Values estimated by a neural network for real and hypothetical materials.

When Bi2Ge [C2/m] is calculated with ML-r²SCAN+rVV10, the DOS(EF) is 0.406 per eV per atom.